Machine-learning estimates, not calculations

| Compound | Functional | Remark | Ideal work of separation (W_sep) [J/m²] |
|---|---|---|---|
| rhombohedral MoB₂(101̄4)/cubic Li₂Te(111) interface | estimated r2SCAN+rVV10 | this method failed a lab check: work of separation | 0.91 |
| tetragonal CoPt(100)/β-TeO₃(011̄2) interface | estimated r2SCAN+rVV10 | this method failed a lab check: work of separation | 3.19 |
| C2 Ni5Ge3(100) on R-3m RbDyO2(0001) | estimated r2SCAN+rVV10 | this method failed a lab check: work of separation | 0.63 |
| bcc Cr(100)/hexagonal Sr(101̄1) interface | estimated r2SCAN+rVV10 | - | 1.43 |
| Immm Nb3B4(001) on P42/mnm MgSb2O6(100) | estimated r2SCAN+rVV10 | this method failed a lab check: work of separation | 3.82 |
| hexagonal Cr₂AlC(0001)/tetragonal NbPd₃(101) interface | estimated r2SCAN+rVV10 | - | 4.86 |
| tetragonal ZrS(001)/monoclinic CoGe(100) interface | estimated r2SCAN+rVV10 | - | 1.66 |
| orthorhombic Co₂Si(101)/bcc Cr(110) interface | estimated r2SCAN+rVV10 | - | 4.84 |
| I4/mcm Co2B(101) on Pbca ZnSb(100) | estimated r2SCAN+rVV10 | this method failed a lab check: work of separation | 2.25 |
| cubic RbBr(100)/tetragonal Ca₄Sb₂O(001) interface | estimated r2SCAN+rVV10 | - | 0.56 |
| tetragonal Zr₃Si(110)/tetragonal CoPt(100) interface | estimated r2SCAN+rVV10 | - | 5.15 |
| cubic LuMg(110)/ferroelectric orthorhombic ZrO₂(210) interface | estimated r2SCAN+rVV10 | this method failed a lab check: work of separation | 2.09 |
| tetragonal MoO₂(101)/trigonal Ag₂F(101̄0) interface | estimated r2SCAN+rVV10 | - | 1.65 |
| Pm-3m ScPd3(110) on P63/mmc Ti3AlC2(0001) | estimated r2SCAN+rVV10 | - | 4.35 |
| cubic YH₂(111)/C15 NdMg₂(111) interface | estimated r2SCAN+rVV10 | - | 1.46 |
| Pm-3n W(100) on I4/mmm Ca4As2O(001) | estimated r2SCAN+rVV10 | this method failed a lab check: work of separation | 1.85 |
| cubic LaNi₂(110)/antiperovskite K₃OI(110) interface | estimated r2SCAN+rVV10 | this method failed a lab check: work of separation | 1.06 |
| I41/a SrAu2O4(110) on Pnma SrCO3(100) | estimated r2SCAN+rVV10 | - | 1.22 |
| hexagonal NbN(101̄2)/bcc Mo(100) interface | estimated r2SCAN+rVV10 | - | 4.29 |
| hexagonal SrP(101̄0)/trigonal CaI₂(0001) interface | estimated r2SCAN+rVV10 | - | 0.27 |
| orthorhombic Ta₅B₆(010)/tetragonal PtS(101) interface | estimated r2SCAN+rVV10 | this method failed a lab check: work of separation | 2.47 |
| cubic Pd₃Sn(111)/trigonal Ge₂Sb₂Te₅(0001) interface | estimated r2SCAN+rVV10 | this method failed a lab check: work of separation | 1.01 |
| tetragonal Zr₂Ni(110)/rhombohedral CuInO₂(011̄2) interface | estimated r2SCAN+rVV10 | this method failed a lab check: work of separation | 3.5 |
| cubic TiC(100)/cubic ZnS(100) interface | estimated r2SCAN+rVV10 | this method failed a lab check: work of separation | 0.73 |
| hexagonal Ho(101̄0)/trigonal CaMg₂As₂(0001) interface | estimated r2SCAN+rVV10 | this method failed a lab check: work of separation | 1.5 |
| P21/c Co2Al9(101) on Pm-3m Na3OCl(110) | estimated r2SCAN+rVV10 | this method failed a lab check: work of separation | 1.29 |
| rock-salt PaAs(100)/L21 Co₂FeAl(111) interface | estimated r2SCAN+rVV10 | - | 4.11 |
| rock-salt KI(100)/fluorite CaF₂(110) interface | estimated r2SCAN+rVV10 | - | 0.28 |
| I4/mcm Ta2Si(211) on Im-3m Li(110) | estimated r2SCAN+rVV10 | - | 2.14 |
| cubic YMg(111)/fcc Pt(111) interface | estimated r2SCAN+rVV10 | - | 4.44 |
| tetragonal CuAlS₂(110)/cubic AlP(110) interface | estimated r2SCAN+rVV10 | - | 1.78 |
| hexagonal LaSeF(101̄2)/trigonal Ge₂As₂Te₅(0001) interface | estimated r2SCAN+rVV10 | - | 0.43 |